Estimates, from a fitted model

For each compound: ML-estimated shear modulus [GPa]; ML-estimated thermal conductivity [W/(m K)]; ML-estimated formation enthalpy [eV per atom]; ML-estimated Debye temperature θ_D [K]
Y₄Sn₃ is 36.7 1.5 -0.83 261
FeSb3O9 is 99 13 -1.60 547
CuWF₆ is 14.1 1.5 -2.33 221
Fe₀.₉₅Co₀.₀₅ is 78 62 0.01 457
Nb₀.₈₁Al₀.₁₉ is 50 12 -0.16 306
Te₂N₂O is 12.2 2.1 0.17 178
thallium sesquichloride is 7.0 0.42 -1.03 123
LaVH₈ is 29.7 3.7 -0.25 426
Al₃Ir₂ is 91 39 -0.87 387
La₂Mn₃Cu₈.₁Ag₀.₉As₇ is 39.2 1.9 -0.44 263
CaFe₅ is 52 20 0.05 375
Ta₀.₀₅W₀.₉₅ is 159 100 -0.02 377
Si₀.₉₇Al₀.₀₃O₁.₉₈₄H₀.₀₁₉ is 45.4 5.9 -3.10 609
MgCoCu is 42.9 29 -0.06 342
Fe₂.₉₂₅Ca₀.₀₈₁Ni₀.₀₆₅₆Cs₀.₀₀₃₅Al₁.₉Si₃O₁₂ is 94 4.3 -2.74 708
Pb0.74Fe0.18Ca0.0024Mg0.0776Bi1.99O4 is 25.7 0.9 -1.28 217